Values estimated by a neural network.

ML-DFT-r2SCAN run on La6Be2Ge2As5 in I-42d, #122 finished: elastic constant (C12) = 42 GPa